A machine-learned model estimated all of the following values to approximate the stated functional; they are not calculations or measurements. Some random noise has been added.

For interstitial Zr at the plane of contact between Tl (hcp) and Si (001) (remark: an idealized interface), ML-r²SCAN gives the segregation energy (minimum dopant energy over interface sites minus its energy within the semiconductor) as about -1.4 eV.
If you need the binding energy (positive if they attract) (between neutral defects) for a vacancy of Sc next to P on Sc's site in cubic Sc2O3 (Ia-3), ML-HSE gives 6.64 eV.
Our ML-HSE estimate of the binding energy of the complex (energy released on pairing) for neutral pair from neutral constituents for the Au(Ge)–N(i) complex in germanium is 0.66 eV.
For a system consisting of an extra vanadium atom between lattice sites held at a vacancy with one In on neighbouring lattice sites in diamond-cubic germanium (Fd-3m, #227), the ML-HSE attachment energy (one extra neutral interstitial joining a neutral cluster, positive if bound) is about 2.55 eV.
Using ML-HSE, we find that the binding energy Eb for neutral defects (positive if bound) for the Na_i-Pd_Zn associate in B4 zinc(II) oxide is 2.3 eV.
The ML-HSE value of the binding energy of the added interstitial for Ge containing an interstitial Ta atom attached to the dopant-decorated vacancy P3V (remark: all defects neutral) is 3.4 eV.
Property: neutral complex binding energy; system: an added B atom on top of the layer in the first coordination shell of one Mo atom adsorbed on the sheet in MoSe$_2$ monolayer; ML-HSE value: about 1.3 eV.
The short answer is that the ML-r2SCAN+rVV10 work of separation for the TiN (001)/TaN (10$\bar{1}$0) (tungsten carbide type) junction incorporating an amount of O equivalent to 1/3 ML (remark: this method has passed no lab check, and failed one on pairs that react) is about 1.39 J m⁻².
In this work, the binding energy (positive if they attract) (between neutral defects) for In on Ge's site next to interstitial W in zinc-blende SiGe (F-43m, an ordered alloy) at the ML-HSE level is 1.6 eV.
Applied to Zn on Ti's site next to interstitial Zr in tetragonal SrTiO3 (I4/mcm), ML-HSE gives the binding energy (positive if they attract) (between neutral defects) as about 4.57 eV.
With ML-r²SCAN, the segregation energy per atom (most stable interface position minus a position inside the semiconductor) for a substitutional In atom in the interfacial region of Cr$_3$Si/Si (001) (remark: an idealized interface) is about -1.52 eV.
[ML-HSE] The binding energy (positive if they attract) (between neutral defects) for Ga on Ge's site next to interstitial Au in diamond-cubic Ge (Fd-3m) is 0.96 eV.
The relaxed interfacial work of separation that ML-r2SCAN+rVV10 assigns to the Pt (111)/fluorite-structured CeO$_2$ (111) boundary decorated with 2.2 atoms/nm² of F (remark: this method failed a lab check: a work of adhesion's change between two substrates) is 1.22 J m⁻².
Note on an interstitial Ni atom paired with a Se-for-Si substitution in zinc-blende SiGe (an ordered alloy): association energy (positive = bound) for neutral defects with ML-HSE is 0.7 eV.
Evaluating the defect-defect binding energy for a complex of one C atom in place of a host W atom and the Ca_W substitutional defect at nearest-neighbour separation in WSe$_2$ monolayer (remark: all defects neutral) with ML-HSE gives 1.4 eV.
Within the ML-HSE approximation, the incremental interstitial binding energy for the complex formed when an extra Ru atom between lattice sites joins a monovacancy with four Zn substituted in its first shell in diamond cubic Si (Fd-3m) (remark: all defects neutral) takes the value about 2.6 eV.
The segregation energy (best interface site versus semiconductor bulk, negative values favour pile-up) that ML-r²SCAN assigns to an interstitial C atom at the interface between ScIn$_3$ and Si (001) (remark: an idealized interface) is -2.4 eV.
The ML-r²SCAN data give the segregation energy (best interface site versus semiconductor bulk, negative values favour pile-up) for the Na interstitial at the interface of Si (001) with an overlayer of VRh (remark: an idealized interface) as about -1.7 eV.
